Surrogate-model predictions

hexagonal NbN(10-11) deposited on trigonal Ag2F(01-11) by ML-predicted r²SCAN+rVV10 => ideal work of separation (W_sep) 2.95 J/m2